Provenance: each value below was estimated by a machine-learned model emulating the named method, and none was calculated or measured. Some random noise has been added.

Density functional theory with estimated DFT-HSE06 puts the E<sub>b</sub> (neutral pair from neutral constituents, positive if bound) for a vacancy–Sb defect pair (Va<sub>C</sub>–Sb<sub>Si</sub>) in 3C-silicon carbide (F-43m, #216) at 2.6 eV.
Our estimated DFT-HSE06 estimate of the binding energy (positive if they attract) (between neutral defects) for zirconium on a lattice site next to lithium in an interstitial position in diamond-cubic germanium is 1.0 eV.
The estimated DFT-HSE06 Eb (isolated defects minus complex) for neutral pair from neutral constituents for the Ru interstitial neighboring an In substitutional on W in 2H-WS2 (P63/mmc) is about 1.4 eV.
For the binding energy of the complex (energy released on pairing) for neutral pair from neutral constituents of a vacancy of Ge next to Ca on Ge's site in zinc-blende SiGe (F-43m, an ordered alloy), estimated DFT-HSE06 yields about 3.4 eV.
The dopant segregation energy (positive if the dopant prefers the semiconductor interior to every interface site) obtained with estimated DFT-r2SCAN for substitutional Sn on the Si site at an interface site in the VRh3/Si(111) stack (remark: an idealized interface) is -0.3 eV.
Going by estimated DFT-r2SCAN, the best-site segregation energy for Ga substituting for Si at the interface of Si(100) with an overlayer of TiAl (remark: an idealized interface) should be -0.9 eV.
We consider a complex of Ni at a substitutional site and Mo in an interstitial position in diamond-cubic Ge, for which the estimated DFT-HSE06 association energy (neutral defects, > 0 is attractive) is about 2.2 eV.
Using estimated r2SCAN+rVV10, we find that the relaxed interfacial work of separation for CaF2(111) coated with Sb(0001), with Cr at a dose of 1.1e15 cm^-2 at the boundary (remark: this method failed a lab check: a work of adhesion's change between two substrates) is 0.5 J m⁻².
System: a S interstitial defect complexed with F on the O site (S_i–F_O) in HfO2 (Pca2_1, orthorhombic); functional: estimated DFT-HSE06; binding energy of the complex for neutral pair from neutral constituents (isolated defects minus complex): 3.5 eV.
[estimated DFT-HSE06] The association energy for neutral defects (energy released on pairing) for the Mn(Si)-Zn(Si) associate in diamond cubic Si is 0.54 eV.
